Estimates for ideal, clean interfaces

interface between CuAu(101) and ZrC(001) by ML-estimated r²SCAN+rVV10 (remark: this method has passed no lab check, and failed one on pairs that react) -> ideal work of separation (W_sep) 2.1 J/m^2
rock-salt NbN(100) on a TiSi(001) substrate by ML-estimated r²SCAN+rVV10 -> separation work 2.4 J/m^2